Values estimated by a neural network for known or invented materials:

formula & space group & system & functional & remark & result \\
\hline
HfRh$_{3}$ on a Si(100) substrate, with Sb segregation & - & - & ML-DFT-r2SCAN & - & specific interfacial energy -0.57 J m-2 \\
HgMnCl$_{4}$ & R-3m & - & ML-r2SCAN+rVV10 & - & electron effective mass m* 0.51 m_e \\
YRh2 on diamond(001) & - & - & ML-r2SCAN with HSE06 band edges & this method failed a lab check & Schottky barrier Φ$_{n}$ 4.11 eV \\
Y$_{2}$Hf$_{2}$O$_{5}$S$_{2}$ & I4/mmm & S vacancy & ML-r2SCAN with HSE06 band edges & further charges may be stable & (+/0) CTL above the VBM 2.61 eV \\
RbAlO$_{2}$ & R-3m & Rb diffusion via vacancies, ion charge: 1, path: the easiest & ML-HSE06 on a learned potential's paths & - & activation energy for migration 0.40 eV \\
Ni$_{4}$TeSe$_{3}$O$_{8}$ & P1 & - & ML-r2SCAN+rVV10 & - & modulus of rigidity 27.4 GPa \\
AuZn on a ZnO(0001) substrate & - & - & ML-DFT-r2SCAN & - & specific interfacial energy 0.76 J m-2 \\
Na2VMnH6 & P4/mnc & neutral H vacancy, H-rich & ML-DFT-r2SCAN & - & formation energy 1.05 eV \\
Ag$_{2}$MgSiS$_{4}$ & I-4 & Ag vacancy, in the growth environment that most promotes this defect & ML-r2SCAN with HSE06 band edges & further charges may be stable & defect formation energy at mid-gap -0.07 eV \\
Ti$_{5}$Sn$_{3}$ on a 3C-SiC(110) substrate & - & - & ML-DFT-r2SCAN & - & specific interfacial energy 1.39 J m-2 \\
SiO$_{2}$/HfO$_{2}$ (amorphous, oxide dipole layer with Ti/Al = 75/25) & - & - & ML-DFT-r2SCAN & a learned potential made the glass; this method failed a lab check; the HfO2 is largely crystalline & change in threshold voltage 0.006 V \\
OsB$_{2}$ on a ZnO(0001) substrate & - & - & ML-r2SCAN with HSE06 band edges & this method failed a lab check & Schottky barrier Φ$_{n}$ -0.71 eV \\
TlSbO$_{4}$ & Pmn2$_{1}$ & - & ML-DFT-r2SCAN & - & κ$_{L}$ (avg., isotopically pure, 300 K, r2SCAN-BTE) 7.4 W/(m K) \\
(10-14)-oriented Th$_{3}$TiO$_{8}$ surface & R-3m & - & ML-DFT-r2SCAN & - & ionization energy 6.17 eV \\
AlGe$_{2}$Si$_{2}$As & R32 & - & ML-DFT-r2SCAN & - & direction-averaged coefficient of linear thermal expansion (CLTE) at 300 K 4.4 10⁻⁶/K \\
Ti3NbN2As2 & Pnnm & - & ML-DFT-r2SCAN & - & plasma frequency ω$_{p}$ 3.09 eV \\
NdMoO$_{4}$Br & P-1 & substitutional Mg on the Nd site, in the growth environment that most promotes this defect & ML-r2SCAN with HSE06 band edges & further charges may be stable & defect formation energy at mid-gap 1.93 eV \\
PaBP & Cmcm & - & ML-DFT-r2SCAN & - & predicted VBM–CBM gap 0.00 eV \\
TbCu2Al3 & P6/mmm & - & ML-DFT-r2SCAN & - & bulk modulus 111 GPa \\
TaSiN & P4/nmm & - & ML-DFT-r2SCAN & - & modulus of rigidity 181 GPa \\
Fm-3m Ir(110) on F-43m YPtSb(110) & - & - & ML-r2SCAN+rVV10 with HSE06 band edges & this method failed a lab check & Schottky barrier Φ$_{n}$ 0.68 eV \\
TaPd3 on InAlAs2(110) & - & - & ML-r2SCAN with HSE06 band edges & this method failed a lab check & Schottky barrier Φ$_{n}$ 0.55 eV \\
CaSe(100) (Fm-3m)/YInO$_{3}$(10-10) (P6$_{3}$cm) heterojunction & - & - & ML-r2SCAN+rVV10 with HSE06 band edges & - & valence-band offset (CaSe minus YInO$_{3}$) 2.04 eV \\
(01-1)-oriented Sc$_{9}$U$_{6}$Ta$_{4}$Al$_{6}$O$_{50}$ surface & P-1 & - & ML-DFT-r2SCAN & - & surface energy σ 1.12 J m-2 \\
amorphous Ge31As30S39 & - & - & ML-DFT-r2SCAN & a learned potential made the glass & low-frequency dielectric constant 12.6 \\
Na$_{2}$Cu$_{3}$Ge$_{4}$O$_{12}$ & P-1 & - & ML-DFT-HSE06 & - & ion-clamped dielectric constant 3.17 \\
(2-1-12)-oriented CsRbTiF$_{6}$ surface & P312 & - & ML-DFT-r2SCAN & - & ionization energy 8.20 eV \\
Ru$_{2}$P on a Ge(110) substrate & - & - & ML-DFT-r2SCAN & - & specific interfacial energy 0.67 J m-2 \\
MgHg3O4 & Pm-3m & - & ML-DFT-HSE06 & - & predicted VBM–CBM gap 0.00 eV \\
ThAlC2 & C2/m & (20-1) surface & ML-DFT-r2SCAN & - & WF 3.25 eV \\
Ba$_{5}$Hf$_{8}$PdO$_{22}$ & Fddd & - & ML-DFT-r2SCAN & - & effective mass (holes) 7.4 m_e \\
film of ZrSiSe(001) (P4/nmm) on BaSiO$_{3}$(001) (P2$_{1}$2$_{1}$2$_{1}$) & - & - & ML-r2SCAN+rVV10 with HSE06 band edges & this method failed a lab check & Schottky barrier Φ$_{n}$ 4.29 eV \\